Estimated by a model fitted to DFT

| formula | theory | remark | work of separation W_sep [J/m^2] |
|---|---|---|---|
| SrHg(100)/CaF₂(110) interface | ML-predicted r2SCAN+rVV10 | this method failed a lab check: work of separation | 0.6 |
| Ta₂Se(001)/Cu₃Au(100) interface | ML-predicted r2SCAN+rVV10 | - | 1.2 |
| Hf₂S(0001)/LaTe(100) interface | ML-predicted r2SCAN+rVV10 | - | 1.9 |
| InGaSb₂(100) [zincblende (110)]/Cu₂GeSe₃(010) interface | ML-predicted r2SCAN+rVV10 | - | 0.7 |
| P-62m Pd2Si(0001) on F-43m BAs(111)B | ML-predicted r2SCAN+rVV10 | this method failed a lab check: work of separation | 2.4 |
| Fm-3m SnF3(111) on I4/m CsAgO(100) | ML-predicted r2SCAN+rVV10 | - | 1.1 |
| Rh(111)/AuSn(101̄0) interface | ML-predicted r2SCAN+rVV10 | - | 2.6 |
| Zr₅Te₄(110)/MgTe(112̄0) interface | ML-predicted r2SCAN+rVV10 | this method failed a lab check: work of separation | 0.4 |